Approximate values: calculated results with some random noise added.

If approximate DFT-HSE06 is used for a missing oxygen atom neighboring a silicon-on-hafnium antisite defect in HfSiO₄ (I4₁/amd), the resulting binding energy (positive if they attract) (between neutral defects) is 0.36 eV.
With exchange and correlation described by approximate DFT-HSE06, the binding energy (positive if they attract) (between neutral defects) for phosphorus replacing carbon neighboring arsenic replacing silicon in 4H-SiC (remark: As_Si–P_C(0) can rearrange into a lower defect) is about 0.6 eV.
Based on approximate DFT-HSE06, the binding energy (positive if they attract) (between neutral defects) for tin replacing indium neighboring lithium replacing zinc in InGaZnO₄ (P2/m, ordered mixed crystal) is estimated at 2.79 eV.
Next is Mg on Si's site next to Mg on Si's site in 4H-SiC (P63mc) (remark: Mg_Si–Mg_Si can rearrange into a lower defect), where approximate DFT-HSE06 puts the binding energy (positive if they attract) (between neutral defects) at 0.37 eV.
For a system consisting of titanium replacing hafnium neighboring phosphorus replacing silicon in zircon-type HfSiO₄, the approximate DFT-HSE06 binding energy (positive if they attract) (between neutral defects) is about 3.62 eV.
The entry for lanthanum replacing hafnium neighboring lanthanum replacing hafnium in HfSiO₄ (I4₁/amd) records the approximate DFT-HSE06 binding energy (positive if they attract) (between neutral defects) as about 0.31 eV.
For zinc replacing gallium neighboring oxygen replacing nitrogen in wurtzite GaN (P6₃mc), the approximate DFT-HSE06 binding energy (positive if they attract) (between neutral defects) is about 3.85 eV.
For reference, the approximate DFT-HSE06 binding energy (positive if they attract) (between neutral defects) for a missing phosphorus atom neighboring oxygen replacing phosphorus in ZB InP (remark: the host may rearrange around O_P–v_P(0)) is 0.85 eV.
